Estimated by a model fitted to DFT

the cubic TaC (100)/hexagonal Re (10-10) interface was studied in surrogate r2SCAN+rVV10, where its separation work equals 3.64 J/m2.
the tetragonal Pt3Ge (112)/trigonal BaMg2Sb2 (10-11) interface was studied in surrogate r2SCAN+rVV10 (remark: this method failed a lab check: work of separation), where its separation work equals 1.88 J/m2.
the tetragonal YSi2 (001)/trigonal AgScSe2 (0001) interface was studied in surrogate r2SCAN+rVV10 (remark: this method failed a lab check: work of separation), where its separation work equals 1.29 J/m2.
Within surrogate r2SCAN+rVV10, the tetragonal ScPO4 (110)/tetragonal CsN3 (112) interface is found to have a separation work of 0.7 J/m2.
the tetragonal Ta2Se (001)/orthorhombic Si2CN4 (100) interface was studied in surrogate r2SCAN+rVV10 (remark: this method failed a lab check: work of separation), where its separation work equals 0.52 J/m2.
the hexagonal Nb3Te4 (10-10)/cubic CdF2 (110) interface was studied in surrogate r2SCAN+rVV10 (remark: this method failed a lab check: work of separation), where its separation work equals 1.3 J/m2.
Within surrogate r2SCAN+rVV10, Pa-3 MgTe2(100) on Cmcm CaSO4(010) is found to have a separation work of 0.46 J/m2.
the L12 VRh3 (100)/monoclinic TaSb2 (001) interface was studied in surrogate r2SCAN+rVV10, where its separation work equals 4.44 J/m2.
the hexagonal Ti2InN (0001)/rhombohedral ZnTiO3 (0001) interface was studied in surrogate r2SCAN+rVV10 (remark: this method failed a lab check: work of separation), where its separation work equals 3.09 J/m2.
the hexagonal Ho (10-10)/cubic Nb3Sn (100) interface was studied in surrogate r2SCAN+rVV10, where its separation work equals 3.18 J/m2.
the orthorhombic Al4CO4 (010)/zircon-type HfSiO4 (110) interface was studied in surrogate r2SCAN+rVV10, where its separation work equals 1.42 J/m2.
Within surrogate r2SCAN+rVV10, the cubic ZrOS (110)/tetragonal AlGaAs2 (100) [zincblende (110)] interface is found to have a separation work of 1.54 J/m2.